Formula	Symmetry	Method	Estimated energy gap [eV]
trigonal CaZr(PO4)2	P-3, No. 147	ML-r²SCAN	4.73
VWCo6	P-6m2	ML-r²SCAN	0.00
monoclinic BiCu3SnS4	Pm, No. 6	ML-r2SCAN+rVV10	0.17
tetragonal LaZn2GaGe	P4/nmm, No. 129	ML-r²SCAN	0.00